Task: estimate the ML-r²SCAN result for rhombohedral CaAuRh2Ga4 [No. 166].
Answer: permittivity at 633 nm (ε1) -5.9

Q: What does ML-r²SCAN give for tetragonal Ba6Mg10Si6Ge9O45 [No. 113]?
A: The birefringence is 0.012.